At the ML-r2SCAN level, the lanthanum scandium nitride La5ScN6 (space group C2/m, No. 12) shows a hole mass of 0.71 m_e.
At the ML-r2SCAN+rVV10 with HSE06 band edges level, the Al (001)/tetragonal zirconia-structured ZrO2 (101) interface shows an electron barrier of 1.22 eV.
According to ML-HSE06+SOC, the Si1−xGex (x = 0.90625)/ZnS0.5Se0.125Te0.375 heterojunction on Si0.6875Ge0.3125(001) (remark: this method failed a lab check) has a hole barrier from the first layer into the second of 1.02 eV.
According to an ML model of a dielectric-dependent hybrid+SOC, the LaInO3/YInO3 heterojunction on PrScO3(001) (remark: this method failed a lab check) has a hole barrier from the first layer into the second of 0.09 eV.
According to ML-r2SCAN+rVV10, the Ir (001)/Mo-terminated MoB2 (0001) interface (remark: this method failed a lab check) has a work of separation of 6.31 J/m².
At the ML-r2SCAN with hybrid band edges level, amorphous Ga0.9Mg0.1O1.45 on GaSb (remark: a learned potential made the glass; this method failed a lab check) shows an electron barrier of 0.17 eV.
According to ML-r2SCAN, intermetallic La2Co (01-12) (space group R-3m, No. 166) has a work function of 2.52 eV.
At the ML-r2SCAN level, Li4TeO4 (space group C2/m, No. 12) shows a hole mass of 2.02 m_e.